Approximate values from a learned model for known or invented materials:

formula, space group, system, functional, remark, result
La2Mg3Pt2Sn, Cm, -, ML-r²SCAN, -, Poisson's coefficient ν 0.31
La2ScGaS6, Cmc21, "Ga vacancy, at the chemical potential limit most favorable to the defect", ML-r2SCAN with HSE06 band edges, further charges may be stable, formation energy E_f of the defect with charge -1 for a Fermi level at the top of the valence band 3.1 eV
TeSe, P1, "F on Se's site, in the growth that favours it most", ML-r2SCAN+rVV10 with HSE06 band edges, further charges may be stable, formation energy E_f of the defect with charge 0 for a Fermi level at the top of the valence band 1.2 eV
Sr11Ga3AgAu, Pm-3m, -, ML-r²SCAN, -, net magnetization 0.03 μB per atom
La5Sm15Sb3Pt9, C2, -, ML-r2SCAN+rVV10, -, width of the widest forbidden frequency range between phonon bands 3 cm⁻¹
CaMgAuAl2, Imm2, -, ML-r²SCAN, -, single-crystal elastic constant C66 32 GPa
Ca6Sb2SSi, P21/c, "Al substituting for Si, at the chemical potential limit most favorable to the defect", ML-r2SCAN+rVV10 with HSE06 band edges, further charges may be stable, formation energy E_f of the defect with charge 0 for a Fermi level at the top of the valence band 0.9 eV
RbLa5Sb3P3, C2/m, -, ML-r2SCAN+rVV10, -, rms Fermi velocity ⟨v_F²⟩^(1/2) 3.4 ×10⁵ m/s